Formula & Symmetry & Case & Theory & Remark & Result \\
\hline
W(110)/GeO$_2$(110) (rutile type) interface & - & - & ML-r²SCAN+rVV10 with HSE06 band edges & - & φ$_{Bn}$ 0.77 eV \\
GaSb/In0.8125Al0.1875As0.75P0.25 on Al0.1875Ga0.8125As(001) & - & - & ML-HSE06+SOC & this method failed a lab check & conduction band offset ΔE$_c$ (positive if lower in GaSb) -0.37 eV \\
K$_2$Ag$_2$GeS$_4$ & Fddd & - & ML-r²SCAN & - & r2SCAN-BTE orientationally averaged lattice thermal conductivity at 300 K in the isotopically pure limit 0.47 W m-1 K-1 \\
Cr$_4$In$_2$Ni$_9$Te$_{32}$ & P4/mbm & - & ML-r²SCAN+rVV10 & - & compression modulus 45.7 GPa \\
ZnS$_{0.375}$Se$_{0.1875}$Te$_{0.4375}$/Zn$_{0.125}$Cd$_{0.4375}$Mg$_{0.4375}$S interface (substrate: GaAs(001)) & - & - & ML-HSE06+SOC & this method failed a lab check & valence band offset ΔE$_v$ (positive if lower in Zn$_{0.125}$Cd$_{0.4375}$Mg$_{0.4375}$S) 1.52 eV \\
MgGeTe$_2$ & R$\bar{3}$m & Al$_{Ge}$ defect, at the defect's most favorable μ limit & ML-r²SCAN+rVV10 with HSE06 band edges & further charges may be stable & defect formation energy E^f for a mid-gap Fermi level 0.39 eV \\
In$_{0.3125}$Ga$_{0.6875}$As/Al$_{0.125}$Ga$_{0.875}$As$_{0.1875}$Sb$_{0.8125}$ interface (substrate: InP(001)) & - & - & ML-HSE06+SOC & this method failed a lab check & conduction band offset ΔE$_c$ (positive if lower in In$_{0.3125}$Ga$_{0.6875}$As) 0.76 eV \\
BeHg3S4 & P-43m & (100) surface, from the bulk band edges & ML-HSE & - & IP 5.98 eV \\